| crystal | symmetry | theory | result |
|---|---|---|---|
| GaFeBi2O6 | No. 146 | ML-HSE06, on the structure from r2SCAN+U | electronic contribution to the dielectric constant 5.74 |
| rubidium metatitanate | No. 64 | ML-r2SCAN | electronic contribution to the dielectric constant 2.89 |
| V2ZnMgBaO8 | No. 45 | ML-r2SCAN | electronic part of the relative permittivity at the r²SCAN level 3.72 |
| TbInO3 | P63cm | ML-HSE06 | electronic contribution to the dielectric constant 3.87 |
| KLiPuSe3 | Cmcm | ML-HSE06 | electronic contribution to the dielectric constant 6.02 |
| Rb2K2ZrPo4 | Pnma | ML-HSE06 | electronic contribution to the dielectric constant 4.46 |
| SrCa2Ti2O7 | I4/mmm | ML-HSE06 | electronic contribution to the dielectric constant 4.54 |
| Sr3P2S8 | No. 167 | ML-r2SCAN and r2SCAN+rVV10 | electronic contribution to the dielectric constant 4.29 |
| SnZn2GeP4 | No. 82 | ML-r2SCAN | electronic contribution to the dielectric constant 10.5 |
| In2BiTe4 | No. 87 | ML-HSE06 | electronic contribution to the dielectric constant 10.1 |
| Rh3AlLi4O8 | No. 1 | ML-r2SCAN | electronic contribution to the dielectric constant 5.75 |
| LiNaRb2H4 | No. 35 | ML-r2SCAN | electronic contribution to the dielectric constant 2.69 |